Machine-learning estimates, not calculations

cubic Y₂O₃ (space group Ia3̄, cubic), Ta_Y-Cl_O | estimated DFT-HSE06 (remark: shallow levels aren't counted) | (3+/2+) charge transition level above the VBM 3.97 eV
monoclinic HfO₂ (space group P2₁/c, monoclinic), Sn_Hf-Ag_Hf | ML-estimated DFT-HSE06 (remark: shallow levels aren't counted) | (2-/3-) charge transition level above the VBM 2.05 eV
cubic Sc₂O₃ (space group Ia3̄, cubic), La_Sc-C_Sc | surrogate DFT-HSE06 (remark: shallow levels aren't counted) | (-/3-) charge transition level above the VBM 4.75 eV
cubic In₂O₃, S_O-Mg_In | estimated DFT-HSE06 (remark: shallow levels aren't counted) | (+/-) charge transition level above the VBM 2.14 eV